{"formula": "Y6BiAs5", "sg": "C2/m", "xc": "ML-r2SCAN+D4", "shear modulus [GPa]": 52}
{"formula": "Zr9Ti8Tl2B4Au4", "sg": "C222, No. 21", "xc": "ML-r²SCAN", "shear modulus [GPa]": 69}
{"formula": "Si3PCl", "sg": "P21/m", "xc": "ML-r2SCAN+rVV10", "shear modulus [GPa]": 22.1}
{"formula": "Ca3MnSc3Se8", "sg": "R-3m, No. 166", "xc": "ML-r²SCAN", "shear modulus [GPa]": 37.6}
{"formula": "ZnS2O6·6H2O", "sg": "P-1", "xc": "ML-r2SCAN+rVV10", "shear modulus [GPa]": 14.8}
{"formula": "Ca2Hf2IrRh3", "sg": "Cmmm", "xc": "ML-r²SCAN", "shear modulus [GPa]": 48.6}
{"formula": "Ga20Si4P15", "sg": "Pmma, No. 51", "xc": "ML-GGA-PBEsol", "shear modulus [GPa]": 46.8}
{"formula": "In9Cu3Si7Ru6", "sg": "Pm, No. 6", "xc": "ML-r²SCAN", "shear modulus [GPa]": 57}
{"formula": "Cu3Te2", "sg": "P-421m", "xc": "ML-r2SCAN+rVV10", "shear modulus [GPa]": 23.5}
{"formula": "AuInS2", "sg": "Pna21, No. 33", "xc": "ML-r²SCAN", "shear modulus [GPa]": 9.7}
{"formula": "RhIn13Bi13", "sg": "Imm2, No. 44", "xc": "ML-r2SCAN+rVV10", "shear modulus [GPa]": 12.9}
{"formula": "Ca2AuAs2", "sg": "P-6m2, No. 187", "xc": "ML-r²SCAN", "shear modulus [GPa]": 25.9}
{"formula": "CrTi(PO4)2", "sg": "P1", "xc": "ML-r2SCAN+U", "shear modulus [GPa]": 57}
{"formula": "K2LiTl3Cl6", "sg": "P-1, No. 2", "xc": "ML-r2SCAN+rVV10", "shear modulus [GPa]": 7.4}
{"formula": "TiTa3N6", "sg": "P63/mcm, No. 193", "xc": "ML-r²SCAN", "shear modulus [GPa]": 144}
{"formula": "Zr2PdGe", "sg": "P21/m, No. 11", "xc": "ML-r2SCAN+rVV10", "shear modulus [GPa]": 56}